Calculated results with some random noise added

| Compound | Symmetry | Case | Method | Remark | Result |
|---|---|---|---|---|---|
| 4H-SiC | - | Cl on C's site next to a vacancy of Si | approximate HSE06 | v_Si can rearrange into a lower defect | neutral-state association energy 6.96 eV |
| wurtzite GaN | - | nearest-neighbour configuration of Fe occupying one Ga site and As occupying one N site | approximate HSE06 | - | complex binding energy, As_N(+1) + Fe_Ga(0) + h⁺ → As_N–Fe_Ga(+2) 0.58 eV |
| rutile SnO2 | P42/mnm | niobium on the tin site next to antimony replacing a tin atom | approximate HSE06 | - | pair binding energy for a Fermi level at mid-gap -0.08 eV |
| β-Ga2O3 | C2/m | Li on Ga's site next to Sn on Ga's site | approximate HSE06 | - | pair binding energy at total charge -1 1.44 eV |
| quartz (SiO2) | P3221 | S on O's site next to interstitial O | approximate HSE06 | - | stabilization energy of the pair in S_O(+1) + O_i(0) → S_O–O_i(+1) 3.71 eV |
| rutile GeO2 | P42/mnm | vacancy left by a missing O atom in the first coordination shell of a vacancy on the O sublattice | approximate HSE06 | - | binding energy (attraction positive) for v_O(0) + v_O(0) → v_O–v_O(0) 1.5 eV |
| ferroelectric orthorhombic HfO2 | - | nearest-neighbour configuration of a vacant O site and the O vacancy | approximate HSE06 | - | neutral binding energy -0.25 eV |
| h-BN | P63/mmc | C atom occupying a B site next to a B vacancy | approximate HSE06 | v_B can rearrange into a lower defect | pair binding energy (C_B(0) + v_B(-2) → C_B–v_B(-2)) 2.57 eV |
| hexagonal La2O3 | - | Al on La's site next to Ge on La's site | approximate HSE06 | - | binding energy (positive if they attract) (Al_La(0) + Ge_La(-1) → Al_La–Ge_La(-1)) 0.96 eV |
| zircon, ZrSiO4 | - | phosphorus at a silicon site beside aluminum at a silicon site | approximate HSE06 | - | fixed-charge binding energy for Al_Si(-1) + P_Si(-1) → Al_Si–P_Si(-2) -0.06 eV |
| C | Fd-3m | complex of Mg at a C site and Sn at a C site | approximate HSE06 | - | binding energy (positive if they attract) (Mg_C(0) + Sn_C(0) → Mg_C–Sn_C(0)) 5.48 eV |
| zinc-blende ZnTe | - | vacancy of Zn next to a vacancy of Zn | approximate HSE06 | v_Zn–v_Zn can rearrange into a lower defect | charge-conserving binding energy for v_Zn(-2) + v_Zn(-1) → v_Zn–v_Zn(-3) -0.09 eV |
| tetragonal SrTiO3 | - | Na_Sr-Sc_Ti pair | approximate HSE06 | sensitive to the host's soft mode; the perfect host can distort, which the reference lacks | pair binding energy (Na_Sr(-1) + Sc_Ti(-1) → Na_Sr–Sc_Ti(-2)) 0.16 eV |
| α-Al2O3 | R-3c | Si_Al-H_i complex | approximate HSE06 | - | stabilization energy of the pair in Si_Al(+1) + H_i(-1) → Si_Al–H_i(0) 0.97 eV |
| anatase TiO2 | I41/amd | niobium substituting for titanium next to yttrium on the titanium site | approximate HSE06 | the host may rearrange around Nb_Ti–Y_Ti(+2); the host may rearrange around Y_Ti(+1) | equilibrium binding energy at the host's own trapped hole's level -0.32 eV |
| bixbyite In2O3 | Ia-3 | nearest-neighbor pair of interstitial O and Hf in place of one In atom | approximate HSE06 | - | stabilization energy of the pair in Hf_In(+1) + O_i(0) → Hf_In–O_i(+1) 1.02 eV |
| zinc-blende ZnSe | - | nearest-neighbour configuration of substitutional Li on the Zn site and the N_Se substitutional defect | approximate HSE06 | the host may rearrange around Li_Zn–N_Se(+1) | binding energy at E_F = the valence band's top 0.72 eV |
| orthorhombic Si2N2O | - | O on the N site beside O on the N site | approximate HSE06 | the host may rearrange around O_N–O_N(0) | binding energy (positive if they attract) (O_N(-1) + O_N(+1) → O_N–O_N(0)) 1.74 eV |
| fluorite CaF2 | - | Na_Ca substitution paired with an Y_Ca substitution | approximate HSE06 | - | reaction energy gain for Na_Ca(0) + Y_Ca(+1) → Na_Ca–Y_Ca(+1) 0.43 eV |
| diamond cubic Si | - | Ge on Si's site next to interstitial F | approximate HSE06 | - | binding energy (positive if they attract) (Fermi level at the conduction band's bottom) 0.48 eV |
| zinc-blende GaAs | - | interstitial H and a vacancy left by a missing As atom side by side | approximate HSE06 | v_As–H_i can rearrange into a lower defect; v_As can rearrange into a lower defect | fixed-charge binding energy for v_As(+1) + H_i(+1) → v_As–H_i(+2) 0.88 eV |
| zinc-blende InP | - | N on P's site next to P on In's site | approximate HSE06 | - | fixed-charge binding energy for N_P(0) + P_In(+2) → N_P–P_In(+2) -0.02 eV |
| crystalline InGaZnO4, with Ga and Zn ordered in rows | - | F on O's site next to Li on Zn's site | approximate HSE06 | - | binding energy (positive if they attract) (F_O(+1) + Li_Zn(0) → F_O–Li_Zn(+1)) 0.23 eV |
| cubic GaSb | - | single Te atom replacing Sb immediately neighbouring the Be_Ga substitutional defect | approximate HSE06 | - | binding energy for E_F pinned at the conduction band's bottom 0.5 eV |